Machine-learning estimates, not calculations

According to ML-hybrid DFT (HSE06), Be incorporated on the W sublattice paired with Ga incorporated on the W sublattice (BeW–GaW) in 2H-tungsten disulphide (P6₃/mmc) has a pairing energy (positive means attraction) for (Be(W)–Ga(W))⁰ formed from Be(W)⁰ + Ga(W)⁰ of 0.7 eV. According to surrogate hybrid DFT (HSE06), Te on Sb's site next to interstitial Fe in zinc-blende GaSb (F-43m) has a pairing energy (positive means attraction) for (Te(Sb)–Feᵢ)¹⁺ formed from Te(Sb)¹⁺ + Feᵢ⁰ of 0.1 eV. At the ML-estimated DFT (r2SCAN) level, diffusion of O-site Cl via O vacancies in magnesia (singly positive) shows a migration barrier of 4.78 eV. According to ML-hybrid DFT (HSE06), P incorporated on the Se sublattice paired with a Cr interstitial (P(Se)–Crᵢ) in zinc(II) selenide has a pairing energy (positive means attraction) for (P(Se)–Crᵢ)¹⁺ formed from P(Se)¹⁻ + Crᵢ²⁺ of 1.34 eV. According to estimated DFT (r2SCAN), Pd migration by the interstitial mechanism in AlN (P63mc) (wurtzite, charge +1) has a migration barrier of 0.99 eV. At the ML-hybrid DFT (HSE06) level, interstitial Cd diffusion in monoclinic hafnium dioxide (P2₁/c) (doubly positive) shows a migration barrier of 2.54 eV. According to estimated hybrid DFT (HSE06), a Ge vacancy paired with a Na interstitial (Vac(Ge)–Naᵢ) in germanium has a pairing energy (positive means attraction) for (Vac(Ge)–Naᵢ)⁰ formed from Vac(Ge)¹⁻ + Naᵢ¹⁺ of 0.72 eV. According to ML-predicted hybrid DFT (HSE06), Se incorporated on the O sublattice paired with Zr incorporated on the Ti sublattice (SeO–ZrTi) in rutile (titania) (remark: shallow levels aren't counted) has a (2+/4+) CTL below the CBM of 2.55 eV.